However they are worded, all statements below give machine-learned estimates of the named method's results, not calculations or measurements. Some random noise has been added.

For reference, the ML-predicted r2SCAN dopant segregation energy (positive if the dopant prefers the semiconductor interior to every interface site) for a single H interstitial at the interface of Gd3Si5 on Ge(110) (remark: an idealized interface) is -2.15 eV.
Based on ML-predicted r2SCAN, the segregation energy (dopant energy at the best interface site minus that inside the semiconductor) for Mo at an interstitial site at the interface that Si(111) forms with Ni5Ga3 (remark: an idealized interface) is estimated at about -2.7 eV.
Based on ML-predicted r2SCAN+rVV10, the relaxed interfacial work of separation for TiN(001)/N-terminated Ta2N(-12-11) with an amount of N equivalent to 0.58 ML between film and substrate (remark: this method has passed no lab check, and failed one on pairs that react) is estimated at 0.5 J/m².
In the case of the 1NN complex of Ta on the Te sublattice with an adsorbed Ag atom in monolayer MoTe2 (remark: all defects neutral), the binding energy from ML-predicted HSE06 is about 1.77 eV.
For the Eb (positive if bound) for neutral defects of the C(Si)–B(i) complex in zinc-blende SiGe (an ordered alloy), ML-predicted HSE06 yields 2.19 eV.
Checked the ML-predicted HSE06 binding energy (positive if they attract) (between neutral defects) for a Bi_Ge-Ni_Ge pair in Ge and got 1.47 eV.
In the ML-predicted HSE06 description of the (Nᵢ + Auᵢ) complex in silicon-I, the pairing energy (neutral pair from neutral constituents, > 0 is attractive) is 1.6 eV.
The table lists the ML-predicted r2SCAN segregation energy (best interface site versus semiconductor bulk, negative values favour pile-up) for substitutional P on the Si site at the junction of Mo and Si(111) (remark: an idealized interface) as -1.27 eV.
ML-predicted HSE06 | the V_Si–Al_i center in zinc blende SiGe (ordered alloy phase) | association energy (positive means attraction) for neutral defects | 4.79 eV
Modelling one B atom in an interstitial position at the interface of Pt2Ge (Fe2P type) on Si(100) (remark: an idealized interface) with ML-predicted r2SCAN, one finds that the dopant segregation energy is -3.7 eV.
We consider N at an interstitial site next to vanadium at an interstitial site in θ-alumina (C2/m), for which the ML-predicted HSE06 binding energy E_b (positive means attraction) for neutral pair from neutral constituents is about 5.87 eV.
The entry for the Sb-Ga pair (Sb(Ge)–Ga(Si)) in zinc-blende Si0.5Ge0.5 (F-43m, ordered alloy phase) records the ML-predicted HSE06 binding energy (positive if they attract) (between neutral defects) as 1.32 eV.
Turning to a nearest-neighbor Cl(O)–S(i) pair in α-SnO, the ML-predicted HSE06 binding energy (positive if they attract) (between neutral defects) amounts to about 1.0 eV.
